A fitted model's guesses for real and hypothetical materials (not calculations).

Calculations on NiRh₆Ir (space group C2/m, monoclinic) with ML-r2SCAN yield a formation enthalpy of 0.02 eV per atom. With ML-PBEsol, we obtain for Ni2Pt6Ga (space group C2/m) a formation enthalpy of -0.22 eV per atom. With ML-r2SCAN+rVV10, we obtain for HfTi₇Al₄Se₁₆ (space group Fd3̄m, cubic) a formation enthalpy of -1.22 eV per atom. Calculations on K3LiMo6Se8 (space group P-1) with ML-r2SCAN yield a formation enthalpy of -0.93 eV per atom.